Predictions of a model fitted to DFT for materials that may not exist (not calculations)

formula; symmetry; system; theory; remark; result
amorphous germanium zinc oxide (Ge₀.₅₈Zn₀.₄₂O₁.₅₈); -; -; ML-r2SCAN; a learned potential made the glass; static dielectric constant 10
Ti₆MoCo₅; P4/mmm; -; ML-r2SCAN; -; energy of formation -0.3 eV per atom
amorphous SiO₂/HfO₂ with a mixed-oxide dipole layer (75% Li, 25% Ti); -; -; ML-r2SCAN; "a learned potential made the glass; this method failed a lab check; the HfO2 is largely crystalline"; threshold shift -0.78 V
Ga₂CoFeO₆; Fm3̄m; -; ML-r2SCAN+U; -; mean electron mass 6 electron masses
Os in Ta at 650 K; -; -; ML-r2SCAN; -; free energy of segregation to grain boundaries -0.4 eV
ErNbO₄; P2/c; -; ML-r2SCAN; -; electronic permittivity by r2SCAN 4.7
film of orthorhombic BiTi₈O₇ (010) on monoclinic LaTaO₄ (100); -; -; ML-r2SCAN+rVV10 with HSE06 band edges; this method failed a lab check; electron barrier 0.4 eV
FeCa₇; Fm3̄m; -; ML-r2SCAN; -; shear modulus 10 GPa
bilayer of ZnPSe₃; -; -; ML-r2SCAN+rVV10; this method failed a lab check; work of separation 0.26 J/m²
Fm-3m K2O(111) on P-3m1 CaMg2N2(0001); -; -; ML-r2SCAN+rVV10 with HSE06 band edges; -; valence offset (film less substrate) -0.9 eV
Ca2GeF8; Pnma; (100) surface, from the bulk band edges; ML-r2SCAN; -; ionization potential 9.5 eV
CuGaHfS₄; P4₁22; -; ML-r2SCAN; -; electronic permittivity by r2SCAN 9
rhombohedral RbTbSe₂ (101̄1)/cubic InP (100) heterojunction; -; -; ML-r2SCAN+rVV10 with HSE06 band edges; 4f levels left out; valence offset (film less substrate) -0.7 eV
Sb₁₀AsPC₆; Imm2; -; ML-PBEsol; -; shear modulus 32 GPa
amorphous lanthanum indium titanium silicon oxide (La₀.₄₅In₀.₃₂Ti₀.₁₃Si₀.₁O₁.₆₁₅); -; -; an ML model of a learned potential; -; density 5.3 g/cm³
RaNiYRuO6; Pc; (101) surface; ML-r2SCAN; -; surface energy 1.1 J/m²
In0.75Al0.25P/AlAs on In0.5625Al0.4375P(001); -; -; ML-HSE06 with spin–orbit coupling; this method failed a lab check; electron barrier from the first layer into the second 0.0 eV
Si0.5625Ge0.40625Sn0.03125/In0.0625Al0.25Ga0.6875As0.75P0.25 on Si0.875Ge0.125(001); -; -; ML-HSE06 with spin–orbit coupling; this method failed a lab check; electron barrier from the first layer into the second 0.3 eV
C13H17N3O; P21; -; ML-r2SCAN+rVV10; -; hole mass 10 m_e
interface between Ca (111) and W-terminated WC (0001); -; -; ML-r2SCAN+rVV10; this method failed a lab check; work of separation 2.2 J/m²
ScMgNi; Cmcm; (010)-oriented surface; ML-r2SCAN; -; work function 3.5 eV
BaₓCa₁₋ₓGeO₃ (x = 0.5)/LaScO₃ (substrate: Ba₀.₅Pb₀.₅ZrO₃(001)); -; -; an ML model of a dielectric-dependent hybrid with spin–orbit coupling; this method failed a lab check; electron barrier from the first layer into the second 3.9 eV
K₂Ba₂UO₂Se₄; P1̄; Ba_K + K_Ba antisite pair, charge: 0; ML-r2SCAN; -; energy to exchange two nearby atoms 0.3 eV
Na₄SnGe₃Br₁₂; I4/mmm; -; ML-r2SCAN+rVV10; -; mean electron mass 0.3 electron masses
SbOSe; Pbca; -; ML-HSE06; without LO-TO splitting; top optical phonon 635 cm⁻¹
BaCo₄Al₈; I4/mmm; -; ML-r2SCAN; -; plasma frequency 3.3 eV
Tl₆MnF₈; Fm3̄m; -; ML-r2SCAN+U+rVV10; -; energy of formation -2.0 eV per atom
ScRhS; P2₁3; -; ML-r2SCAN; -; static permittivity 27
CdSe; P63mc; temperature: 300; ML-r2SCAN+rVV10; -; mean lattice thermal conductivity with one isotope of each element at 300 K by the Boltzmann equation in r2SCAN 5 W/(m K)
NaZn₄P₃; R3̄m; (112̄3)-oriented surface; ML-r2SCAN+rVV10; -; ionization potential 4.1 eV
Lu3Y13O24; P1; -; ML-r2SCAN; -; energy of formation -3.9 eV per atom
Sr₃AuZn₃; C2/m; (010)-oriented surface; ML-r2SCAN; -; adsorption energy of H by r2SCAN -0.5 eV